# Values estimated by a neural network for known or invented materials (not first-principles results)

We ran ML-DFT-r2SCAN on the (001) surface of Ba4SrSb4 (Cmce) and found that its ionization potential is 2.47 eV.
When the AlPO4 (10-1) surface (P2, #3) is calculated with ML-DFT-r2SCAN, the ionization potential is 8.00 eV.